* cubic CdF2(110)/tetragonal GeO2(100) heterointerface: ML-r2SCAN+rVV10 with HSE06 band edges valence band step from GeO2 to CdF2 -1.18 eV
* monoclinic TiS3(001)/monoclinic Ga2O3(100) heterointerface: ML-r2SCAN+rVV10 with HSE06 band edges valence band step from Ga2O3 to TiS3 1.98 eV
* orthorhombic Ca2SiO4(100)/orthorhombic ZnGeN2(010) heterointerface: ML-r2SCAN+rVV10 with HSE06 band edges valence band step from ZnGeN2 to Ca2SiO4 -1.33 eV
* orthorhombic RuP2(010)/rhombohedral B(01-12) heterointerface: ML-r2SCAN+rVV10 with HSE06 band edges valence band step from B to RuP2 -0.78 eV
* Immm LiC(101) on R-3c AlF3(10-14): ML-r2SCAN+rVV10 with HSE06 band edges valence band step from AlF3 to LiC 4.93 eV
* monoclinic As2Te3(100)/cubic GaAs(110) heterointerface: ML-r2SCAN+rVV10 with HSE06 band edges valence band step from GaAs to As2Te3 -0.13 eV
* Fm-3m Ar(100) on P3121 Se(10-10): ML-r2SCAN+rVV10 with HSE06 band edges valence band step from Se to Ar -5.61 eV
* trigonal SnSe2(0001)/hexagonal MoTe2(0001) heterointerface: ML-r2SCAN+rVV10 with HSE06 band edges valence band step from MoTe2 to SnSe2 -0.82 eV
* M'-GdTaO4(11-1)/monoclinic AlNbO4(001) heterointerface: ML-r2SCAN+rVV10 with HSE06 band edges (remark: 4f levels left out) valence band step from AlNbO4 to GdTaO4 0.07 eV
* Pm-3m SrTiO3(100) on I-42d AgInS2(103): ML-r2SCAN+rVV10 with HSE06 band edges valence band step from AgInS2 to SrTiO3 -1.54 eV
* monazite NdPO4(001)/orthorhombic ZnGeN2(010) heterointerface: ML-r2SCAN+rVV10 with HSE06 band edges (remark: 4f levels left out) valence band step from ZnGeN2 to NdPO4 -1.94 eV
* orthorhombic MoO3(100)/rhombohedral AlF3(01-12) heterointerface: ML-r2SCAN+rVV10 with HSE06 band edges valence band step from AlF3 to MoO3 3.04 eV
* rhombohedral InF3(10-14)/cubic MnS(100) heterointerface: ML-r2SCAN+rVV10 with HSE06 band edges valence band step from MnS to InF3 -4.80 eV
* trigonal SrMg2N2(0001)/hexagonal CdS(10-10) heterointerface: ML-r2SCAN+rVV10 with HSE06 band edges valence band step from CdS to SrMg2N2 0.94 eV
* rhombohedral B(01-12)/monoclinic SrSiO3(11-1) heterointerface: ML-r2SCAN+rVV10 with HSE06 band edges valence band step from SrSiO3 to B 4.26 eV
* monoclinic Ga2Se3(010)/orthorhombic Bi2SiO5(100) heterointerface, coincidence cell 2: ML-r2SCAN+rVV10 with HSE06 band edges valence band step from Bi2SiO5 to Ga2Se3 2.12 eV
* cubic GaSb(110)/monoclinic PbTi3O7(100) heterointerface: ML-r2SCAN+rVV10 with HSE06 band edges valence band step from PbTi3O7 to GaSb 2.06 eV
* rhombohedral RbHoO2(10-14)/monoclinic SrNb2O6(011) heterointerface: ML-r2SCAN+rVV10 with HSE06 band edges (remark: 4f levels left out) valence band step from SrNb2O6 to RbHoO2 0.98 eV
* TiO2(112) (I41/amd)/rhombohedral AlF3(11-20) heterointerface: ML-r2SCAN+rVV10 with HSE06 band edges valence band step from AlF3 to TiO2 3.02 eV
* cubic RbCaF3(110)/orthorhombic LaYO3(100) heterointerface: ML-r2SCAN+rVV10 with HSE06 band edges valence band step from LaYO3 to RbCaF3 -3.29 eV
* cubic LaP(100)/monoclinic BiVO4(010) heterointerface: ML-r2SCAN+rVV10 with HSE06 band edges valence band step from BiVO4 to LaP 2.83 eV
* tetragonal ZnF2(100)/hexagonal BeO(11-20) heterointerface: ML-r2SCAN+rVV10 with HSE06 band edges valence band step from BeO to ZnF2 -1.34 eV
* Pnma YAlO3(001) on F-43m LiZnP(110): ML-r2SCAN+rVV10 with HSE06 band edges valence band step from LiZnP to YAlO3 -3.36 eV
* cubic LiBr(110)/cubic Si(110) heterointerface: ML-r2SCAN+rVV10 with HSE06 band edges valence band step from Si to LiBr -3.18 eV
* trigonal HfSe2(0001)/hexagonal Sr3GaN3(0001) heterointerface: ML-r2SCAN+rVV10 with HSE06 band edges valence band step from Sr3GaN3 to HfSe2 -0.32 eV
* cubic Si(100)/tetragonal LaOF(001) heterointerface: ML-r2SCAN+rVV10 with HSE06 band edges valence band step from LaOF to Si 3.33 eV
* hexagonal Si3N4(10-10)/cubic LiBr(110) heterointerface, coincidence cell 2: ML-r2SCAN+rVV10 with HSE06 band edges valence band step from LiBr to Si3N4 0.22 eV
* tetragonal Bi2O2Te(103)/perovskite SrBiO3(010) heterointerface: ML-r2SCAN+rVV10 with HSE06 band edges valence band step from SrBiO3 to Bi2O2Te 0.67 eV
* cubic SrCl2(110)/β-Ba2TiO4(10-1) heterointerface: ML-r2SCAN+rVV10 with HSE06 band edges valence band step from Ba2TiO4 to SrCl2 -0.68 eV
* cubic LiBr(100)/pyrite-type RuTe2(110) heterointerface: ML-r2SCAN+rVV10 with HSE06 band edges valence band step from RuTe2 to LiBr -2.07 eV
* tetragonal ZnSnAs2(110)/β-Mg2V2O7(001) heterointerface: ML-r2SCAN+rVV10 with HSE06 band edges valence band step from Mg2V2O7 to ZnSnAs2 3.50 eV
* tetragonal CdZnTe2(100) [zincblende (110)]/cubic Si(111) heterointerface: ML-r2SCAN+rVV10 with HSE06 band edges valence band step from Si to CdZnTe2 -0.57 eV